{"formula": "TaSe2/SnS monolayer junction", "xc": "ML-r2SCAN+rVV10 with HSE06 band edges", "remark": "this method failed a lab check", "electron barrier [eV]": 1.90}
{"formula": "monolayer GaTe on Bi(01-12)", "xc": "ML-r2SCAN+rVV10 with HSE06 band edges", "remark": "this method failed a lab check", "electron barrier [eV]": 0.59}
{"formula": "monolayer BiOCl on Ru(10-10)", "xc": "ML-r2SCAN+rVV10 with HSE06 band edges", "remark": "this method failed a lab check", "electron barrier [eV]": -0.29}
{"formula": "monolayer GaSe on HfSiS", "xc": "ML-r2SCAN+rVV10 with HSE06 band edges", "remark": "this method failed a lab check", "electron barrier [eV]": 1.40}
{"formula": "monolayer WSSe (Se side down) on In(101)", "xc": "ML-r2SCAN+rVV10 with HSE06 band edges", "remark": "this method failed a lab check", "electron barrier [eV]": 0.70}
{"formula": "Pd (111)/GaTe monolayer junction", "xc": "ML-r2SCAN+rVV10 with HSE06 band edges", "remark": "this method failed a lab check", "electron barrier [eV]": 0.97}
{"formula": "Ru (11-20)/WS2 monolayer junction", "xc": "ML-r2SCAN+rVV10 with HSE06 band edges", "remark": "this method failed a lab check", "electron barrier [eV]": 0.93}
{"formula": "HfSiS/BiOBr monolayer junction", "xc": "ML-r2SCAN+rVV10 with HSE06 band edges", "remark": "this method failed a lab check", "electron barrier [eV]": -0.07}
{"formula": "TaS2/SnSe monolayer junction", "xc": "ML-r2SCAN+rVV10 with HSE06 band edges", "remark": "this method failed a lab check", "electron barrier [eV]": 1.57}
{"formula": "monolayer WSi2N4 on As(01-12)", "xc": "ML-r2SCAN+rVV10 with HSE06 band edges", "remark": "this method failed a lab check", "electron barrier [eV]": 1.42}
{"formula": "ZrTe2/MoS2 monolayer junction", "xc": "ML-r2SCAN+rVV10 with HSE06 band edges", "remark": "this method failed a lab check", "electron barrier [eV]": 0.82}
{"formula": "monolayer WSe2 on In(101)", "xc": "ML-r2SCAN+rVV10 with HSE06 band edges", "remark": "this method failed a lab check", "electron barrier [eV]": 0.52}
{"formula": "Ti (10-10)/Bi2Se3 monolayer junction", "xc": "ML-r2SCAN+rVV10 with HSE06 band edges", "remark": "this method failed a lab check", "electron barrier [eV]": -0.46}
{"formula": "Nb (110)/GeSe monolayer junction", "xc": "ML-r2SCAN+rVV10 with HSE06 band edges", "remark": "this method failed a lab check", "electron barrier [eV]": 0.99}
{"formula": "HfTe2/SnSe monolayer junction", "xc": "ML-r2SCAN+rVV10 with HSE06 band edges", "remark": "this method failed a lab check", "electron barrier [eV]": 1.44}
{"formula": "CoSi2 (111)/WSi2N4 monolayer junction", "xc": "ML-r2SCAN+rVV10 with HSE06 band edges", "remark": "this method failed a lab check", "electron barrier [eV]": 1.93}